According to ML-r2SCAN+rVV10, Ba₂PdF₆(100) [Cmce]/AgGaTe₂(110) [I4̄2d] (remark: this method failed a lab check) has a work of separation of 0.63 J/m². At the ML-r2SCAN+rVV10 with HSE06 band edges level, the Ta₅N₆(0001) [P6₃/mcm]/SrO(100) [Fm3̄m] interface (remark: this method failed a lab check) shows an electron barrier of 0.47 eV. According to ML-r2SCAN+rVV10, MgF₂(110) [P4₂/mnm]/CdGeAs₂(100) [I4̄2d] (remark: this method failed a lab check) has a work of separation of 0.39 J/m². At the ML-r²SCAN level, NaSr2Mg2As3 in P-1 shows a hole mass of 0.78 m_e. At the ML-r2SCAN on a learned potential's paths level, B vacancy (V_{B}) diffusion in Al₆B in P3̄m1 (path: the easiest) shows a migration barrier of 1.75 eV. At the ML-G0W0 with spin-orbit coupling level, TmRhO3 in Pnma (remark: 4f levels left out) shows a predicted band gap of 2.26 eV. According to ML-r2SCAN+rVV10 with HSE06 band edges, a CaS(100) [Fm3̄m]/YAlO₃(001) [Pnma] junction has a valence offset (film less substrate) of 1.80 eV. At the ML-r²SCAN level, Y₃In₂PtRh₆ in Fm3̄m shows a shear modulus of 50 GPa. At the ML-r²SCAN level, the (103) Mg₃Al₈Fe₃ surface in I4/mmm shows a surface energy of 1.27 J/m². At the ML-HSE06 level, CdCr₂Te₄ in Fd3̄m shows an electronic permittivity of 11.0. At the ML-r2SCAN on a learned potential's paths level, O vacancy (V_{O}) diffusion in La₂O₃ in Ia3̄ (ion charge: -2, path: the easiest) shows a migration barrier of 0.75 eV. At the ML-r2SCAN with HSE06's shift level, amorphous Zr37Ta36Cu27 oxide (remark: a learned potential made the glass; this method failed a lab check) shows a predicted Tauc gap of 4.36 eV. At the ML-r²SCAN level, GdTiNbO6 in P-31c shows a predicted band gap of 3.71 eV. At the ML-r²SCAN level, Pd₂GeP in C222 shows a shear modulus of 34.6 GPa. At the ML-r²SCAN level, SnLa on amorphous Al2O3 (remark: a learned potential made the glass; this method failed a lab check) shows an effective work function of 3.40 eV. According to ML-r2SCAN+rVV10, the (100) C49 TiGe₂ surface has a work function of 4.50 eV. According to ML-r2SCAN with HSE06 band edges, ErGa3 on AlGaN2(10-10) (remark: this method failed a lab check; 4f levels left out) has an electron barrier of 1.64 eV. At the ML-HSE06 with spin–orbit coupling level, the InGaAs (In fraction 0.875)/In₀.₃₁₂₅Al₀.₁₈₇₅Ga₀.₅As₀.₄₃₇₅Sb₀.₅₆₂₅ interface on a (001) GaSb substrate (remark: this method failed a lab check) shows an electron barrier from the first layer into the second of 0.63 eV. At the ML-r2SCAN+U level, Mn₅ON₄ in Immm (remark: without LO-TO splitting) shows a highest zone-center phonon of 541 cm⁻¹. According to ML-r²SCAN, BaAl₄O₇ in Pmn2₁ has a bulk modulus of 58 GPa. At the ML-r²SCAN level, the (001) Ag₄B₁₂Pd₃Pt₂₁ surface in Cm shows a work function of 4.81 eV. According to ML-r2SCAN+rVV10, the (103) surface of ZnIn2SiAs4 in I-42m has a surface energy of 0.85 J/m². According to ML-r2SCAN+rVV10 with HSE06 band edges, the Mo₃Ge(110) [Pm3̄n]/Ca₃SiO(110) [Pnma] interface (remark: this method failed a lab check) has an electron barrier of 0.68 eV. At the ML-HSE06 level, K₆LiAg₃Ir₃Br₁₉ in C2/m shows an electronic permittivity of 3.72. According to ML-r²SCAN, TaNi2 on ZnO(0001) has an interface energy of -0.40 J/m². According to ML-r2SCAN+rVV10, C₆H₁₄Cl₃N₂NaO₈ in C2/c has a bulk modulus of 18.7 GPa. At the ML-r2SCAN+rVV10 with HSE06 band edges level, Cr(110) on BaO(001) (rock salt structure) shows an electron barrier of 0.50 eV. At the ML-r2SCAN with HSE06 band edges level, the F vacancy in ErOF in R3̄m (optimal growth conditions for forming the defect) (remark: further charges may be stable) shows a formation energy with Fermi level in mid gap of -1.21 eV. According to ML-r2SCAN+rVV10, glassy Y₀.₆₉W₀.₃₁Ox (remark: a learned potential made the glass) has a density of 5.90 g/cm³. According to ML-r²SCAN, a-HfO₂ with a Lu₃Ag overlayer (remark: a learned potential made the glass; this method failed a lab check) has an effective work function of 3.30 eV. At the ML-DD-RSH-CAM level, Fe incorporated on the Ga sublattice in GaAlN₂ in P3m1 (remark: further charges may be stable) shows a transition level above valence band (0/-1) of 3.54 eV. At the ML-r²SCAN level, the (100) Hf₂TiAlZn₂Co₂ surface in P4₂/mmc shows an adsorption energy of F by r2SCAN of -2.55 eV.